Estimated by a model fitted to DFT

- P63/mmc Zr2InN(0001) on Cmc21 Bi2GeO5(100): surrogate r2SCAN+rVV10 (remark: this method failed a lab check: work of separation) separation work 4.67 J m⁻²
- orthorhombic LaRh (001)/trigonal Si₃N₄ (101̄0): surrogate r2SCAN+rVV10 (remark: this method failed a lab check: work of separation) separation work 2.82 J m⁻²
- monoclinic Ta₆S (001)/InSe (0001) (P6₃/mmc): surrogate r2SCAN+rVV10 (remark: this method failed a lab check: work of separation) separation work 2.36 J m⁻²
- Pnma ThS2(100) on Cmce Ba2PdF6(100): surrogate r2SCAN+rVV10 separation work 1.76 J m⁻²
- orthorhombic Sb₂Se₃ (100)/tetragonal AgLaOS (102): surrogate r2SCAN+rVV10 separation work 0.59 J m⁻²
- P4/nmm ZrSiS(001) on P42/nmc Zn3P2(001): surrogate r2SCAN+rVV10 (remark: this method failed a lab check: work of separation) separation work 0.66 J m⁻²
- cubic Ir (110)/cubic Laves phase PrPt₂ (100): surrogate r2SCAN+rVV10 separation work 4.48 J m⁻²
- Zn (0001)/MoN (101̄0) (δ-MoN structure): surrogate r2SCAN+rVV10 (remark: this method has passed no lab check, and failed one on pairs that react) ideal work of separation (W_sep) 1.35 J m⁻²